Estimates, from a fitted model

Table. ML-estimated band gap [eV].
Ho0.95Tb0.05FeO3 = 2.1
K2SnI4 = 2.1
Pr0.1Ho0.9MnSbO = 0.68
Er2WSe2O4 = 1.7
Cs0.7Rb0.3YNb2O7 = 3.6
Sc2S2.7O0.3 = 2.2
AlGa7As8 = 1.6
Cs1.6Rb0.4BaP2O7 = 6.5
Pb3Ta2Se9 = 0.9
Er3MnV2Ga3O15 = 2.3
Cs2AsPd = 1.2
Cs3Bi0.51Sb1.49Br9 = 2.4
CN0.99O0.01 = 4.8
CdLa8Te13 = 1.1
In1.3Cu0.72Se2.28 = 1.1
BaCu2Ge5Se2S6 = 1.7
Li2.1As0.2Se0.8 = 2.8
Pd0.8Pt0.2Se2 = 0.57
SrBiBO4 = 3.6
Ca0.05Ba0.95Fe2Se3 = 0.25
La0.7Bi0.3SBr = 2.1
RbCr(SeO3)2 = 3.0
AgAl0.97Ga0.03S2 = 3.3
AgSn0.9Sb0.1Se2 = 0.8
Ga1.2Sb0.8Se0.15 = 0.67
Pb0.5Cu0.5O = 1.2
Al0.2Ga1.8S3 = 3.2
Sr2CuSeO6 = 2.6
Rb2CsLa2AgSe5 = 2.7
NdSeClO2.94S0.06 = 4.6
CuMnMoO6 = 1.4
K0.3Tl0.7CuS2 (I-42d, no. 122) = 1.3